Estimates, from a fitted model

For each compound: ML-estimated lattice constant a [Å]; ML-estimated compression modulus [GPa]
Cu<sub>0.54</sub>Zn<sub>0.46</sub>Cr<sub>2</sub>Se<sub>4</sub> (Fd-3m) 10.91, 78
Gd<sub>0.45</sub>Y<sub>0.55</sub>VO<sub>4</sub> (I4<sub>1</sub>/amd) 7.17, 126
LiLuTe<sub>3</sub>O<sub>8</sub> (P3m1) 8.54, 47.9
NdCoSbO (P4/nmm) 4.132, 94
Mo0.64B0.36 (Im-3m) 5.959, 308
AlIr2Mn (Fm-3m) 6.066, 247
RbFO<sub>4</sub> (I4<sub>1</sub>/amd) 6.38, 15.1
Cr<sub>2</sub>(BaO<sub>2</sub>)<sub>3</sub> (R-3c) 7.30, 107
HfPd<sub>0.05</sub>Ru<sub>0.95</sub> (Pm-3m) 3.234, 203
Y3Bi4Au3 (I-43d) 10.22, 81
YCuSn<sub>2</sub> (P4/nmm) 4.422, 76
FeRuF<sub>6</sub> (R-3) 5.064, 20.8
LaIrSn3 (I4mm) 4.809, 89
Hf<sub>0.78</sub>Ni<sub>0.22</sub> (P6<sub>3</sub>/mmc) 7.03, 116
Cu<sub>2</sub>Sn(PS<sub>3</sub>)<sub>2</sub> (P-3) 6.75, 34.6
Ba2YLuO6 (Fm-3m) 7.64, 119